# Output of a DFT surrogate for real and hypothetical materials

crystal; symmetry; functional; remark; highest-frequency Γ mode without LO–TO splitting [1/cm]
Rb4ZnP2; R-3m; ML-r2SCAN+rVV10; without LO-TO splitting; 423
Bi4Zr3O12; P1; ML-r2SCAN meta-GGA; without LO-TO splitting; 735
BiCoO3; Pnma; ML-r2SCAN meta-GGA; without LO-TO splitting; 593
full-Heusler GaTiCo2; -; ML-r2SCAN meta-GGA; without LO-TO splitting; 284